Estimates, from a fitted model

For each compound: ML-estimated refractive index n; ML-estimated volume per atom [Å³]
Hf₃Ti₂Pb₅O₁₅ | 2.5, 13.6
MgCdIn4S8 | 2.5, 22
NaBGe₂O₆ | 1.7, 11.5
TcBiI₃Br₄ | 2.8, 35
Ir₀.₀₆Ru₀.₉₄S₁.₉₂ | 3.8, 14.6
Mg₀.₀₇Ca₀.₂₈Sr₀.₃₃Ba₀.₃₂F₂ | 1.5, 15.6
Fe₂SiO₄.₀₉F₁.₉H₀.₁ | 1.9, 11.0
CaSn(TbO₃)₂ | 2.0, 13.4
CdGa₂F₈ | 1.5, 12.7
Ca₉La₂C₄Cl₈ | 2.4, 23
cubic Sr₂As₂H₈S₃O₁₂ (P2₁3, no. 198) | 1.6, 11.6
MgZn₄S₅ | 2.2, 20
Rb₂LiZn₂C₄H₅O₁₄ | 1.6, 11.4
CdClF | 1.8, 18.0
N₂Cs₁₂CoBr₄O₂ | 1.9, 38
CuIn₀.₉₅Al₀.₀₅S₂ | 2.7, 21